{"compound": "P-3m1 TiS2(0001) on C2/c Li3TaO4(001)", "method": "ML-r2SCAN+rVV10 with HSE06 band edges", "barrier height for holes going from TiS2 to Li3TaO4 [eV]": 1.48}
{"compound": "BaS(100) [Fm-3m] grown on ScAl3N4(010) [Cm] [wurtzite (11-20)]", "method": "ML-r2SCAN+rVV10 with HSE06 band edges", "barrier height for holes going from BaS to ScAl3N4 [eV]": 0.16}
{"compound": "CuAlTe2(110) [I-42d] grown on Si(110) [Fd-3m], fit 2", "method": "ML-r2SCAN+rVV10 with HSE06 band edges", "barrier height for holes going from CuAlTe2 to Si [eV]": -0.29}
{"compound": "WSe2(0001) [P63/mmc] grown on ZrO2(110) [Fm-3m]", "method": "ML-r2SCAN+rVV10 with HSE06 band edges", "barrier height for holes going from WSe2 to ZrO2 [eV]": 1.37}
{"compound": "SiC(110) [F-43m] grown on CuAlO2(11-20) [R-3m], fit 2", "method": "ML-r2SCAN+rVV10 with HSE06 band edges", "barrier height for holes going from SiC to CuAlO2 [eV]": 0.16}
{"compound": "InSbS3(001) [Pnma] grown on AgInTe2(110) [I-42d]", "method": "ML-r2SCAN+rVV10 with HSE06 band edges", "barrier height for holes going from InSbS3 to AgInTe2 [eV]": -1.30}
{"compound": "Y2O3(110) [Ia-3] grown on SrCO3(101) [Pnma]", "method": "ML-r2SCAN+rVV10 with HSE06 band edges", "barrier height for holes going from Y2O3 to SrCO3 [eV]": 0.79}
{"compound": "SrCaGe(100) [Pnma] grown on NdN(100) [Fm-3m]", "method": "ML-r2SCAN+rVV10 with HSE06 band edges", "remark": "4f levels left out", "barrier height for holes going from SrCaGe to NdN [eV]": 0.79}
{"compound": "TeO2(110) [P41212] grown on CdTe(110) [F-43m]", "method": "ML-r2SCAN+rVV10 with HSE06 band edges", "barrier height for holes going from TeO2 to CdTe [eV]": -1.50}
{"compound": "CdTe(100) [F-43m] grown on AlGaN2(010) [Pmc21] [wurtzite (10-10)]", "method": "ML-r2SCAN+rVV10 with HSE06 band edges", "barrier height for holes going from CdTe to AlGaN2 [eV]": 1.47}
{"compound": "F-43m ZnTe(110) on Pnnm OsSb2(101)", "method": "ML-r2SCAN+rVV10 with HSE06 band edges", "barrier height for holes going from ZnTe to OsSb2 [eV]": -0.40}
{"compound": "KI(100) [Fm-3m] grown on Ga3PO7(11-20) [R3m]", "method": "ML-r2SCAN+rVV10 with HSE06 band edges", "barrier height for holes going from KI to Ga3PO7 [eV]": 1.33}
{"compound": "La2Zr2O7(110) [Fd-3m] grown on BiI3(0001) [R-3]", "method": "ML-r2SCAN+rVV10 with HSE06 band edges", "barrier height for holes going from La2Zr2O7 to BiI3 [eV]": 0.00}
{"compound": "ZnSe(110) [F-43m] grown on Y3TaO7(100) [C2221]", "method": "ML-r2SCAN+rVV10 with HSE06 band edges", "barrier height for holes going from ZnSe to Y3TaO7 [eV]": 1.40}
{"compound": "Ag2BaSnS4(001) [I222] grown on Zn2SnO4(100) [Imma] [spinel (110)]", "method": "ML-r2SCAN+rVV10 with HSE06 band edges", "barrier height for holes going from Ag2BaSnS4 to Zn2SnO4 [eV]": 2.41}
{"compound": "KHoS2(0001) [R-3m] grown on ZnCr2O4(100) [Fd-3m]", "method": "ML-r2SCAN+rVV10 with HSE06 band edges", "remark": "4f levels left out", "barrier height for holes going from KHoS2 to ZnCr2O4 [eV]": 2.07}
{"compound": "AlN(10-10) [P63mc] grown on PbS(110) [Fm-3m]", "method": "ML-r2SCAN+rVV10 with HSE06 band edges", "barrier height for holes going from AlN to PbS [eV]": -1.91}
{"compound": "CaSb2O6(10-12) [P-31m] grown on InF3(01-12) [R-3c]", "method": "ML-r2SCAN+rVV10 with HSE06 band edges", "barrier height for holes going from CaSb2O6 to InF3 [eV]": 1.95}
{"compound": "CdCN2(01-12) [R-3m] grown on CdS(110) [F-43m]", "method": "ML-r2SCAN+rVV10 with HSE06 band edges", "barrier height for holes going from CdCN2 to CdS [eV]": 0.33}
{"compound": "TiO2(112) [I41/amd] grown on YScO3(100) [Pnma]", "method": "ML-r2SCAN+rVV10 with HSE06 band edges", "barrier height for holes going from TiO2 to YScO3 [eV]": 0.00}
{"compound": "KH(100) [Fm-3m] grown on RbO(011) [Immm]", "method": "ML-r2SCAN+rVV10 with HSE06 band edges", "barrier height for holes going from KH to RbO [eV]": -1.30}
{"compound": "C2/c Bi2Se3O10(100) on Pnma Sb2Se3(100)", "method": "ML-r2SCAN+rVV10 with HSE06 band edges", "barrier height for holes going from Bi2Se3O10 to Sb2Se3 [eV]": -2.90}
{"compound": "Si(110) [Fd-3m] grown on Si(111) [Fd-3m]", "method": "ML-r2SCAN+rVV10 with HSE06 band edges", "barrier height for holes going from the film to the substrate [eV]": -0.11}
{"compound": "RuP2(010) [Pnnm] grown on CuGaSe2(103) [I-42d]", "method": "ML-r2SCAN+rVV10 with HSE06 band edges", "barrier height for holes going from RuP2 to CuGaSe2 [eV]": -0.47}
{"compound": "P-3m1 HfS2(0001) on Fm-3m K2O(111)", "method": "ML-r2SCAN+rVV10 with HSE06 band edges", "barrier height for holes going from HfS2 to K2O [eV]": -0.88}
{"compound": "Mg2NF(101) [I41/amd] grown on MoO3(100) [Pnma]", "method": "ML-r2SCAN+rVV10 with HSE06 band edges", "barrier height for holes going from Mg2NF to MoO3 [eV]": 2.32}
{"compound": "SrN6(011) [Fddd] grown on Al2O3(0001) [R-3c]", "method": "ML-r2SCAN+rVV10 with HSE06 band edges", "barrier height for holes going from SrN6 to Al2O3 [eV]": 0.59}
{"compound": "RbF(100) [Fm-3m] grown on ZnTe(110) [F-43m]", "method": "ML-r2SCAN+rVV10 with HSE06 band edges", "barrier height for holes going from RbF to ZnTe [eV]": -2.97}
{"compound": "Fdd2 Au2O3(100) on Pmn21 AgCu2PS4(110)", "method": "ML-r2SCAN+rVV10 with HSE06 band edges", "barrier height for holes going from Au2O3 to AgCu2PS4 [eV]": -0.70}
{"compound": "R-3m Bi2Se3(0001) on P63/mmc InGaO3(0001)", "method": "ML-r2SCAN+rVV10 with HSE06 band edges", "barrier height for holes going from Bi2Se3 to InGaO3 [eV]": 2.00}
{"compound": "LaAlO3(10-14) [R-3c] grown on MgF2(110) [P42/mnm]", "method": "ML-r2SCAN+rVV10 with HSE06 band edges", "barrier height for holes going from LaAlO3 to MgF2 [eV]": 2.89}
{"compound": "SrO(100) [Fm-3m] grown on RbNdSe2(0001) [R-3m]", "method": "ML-r2SCAN+rVV10 with HSE06 band edges", "remark": "4f levels left out", "barrier height for holes going from SrO to RbNdSe2 [eV]": -2.29}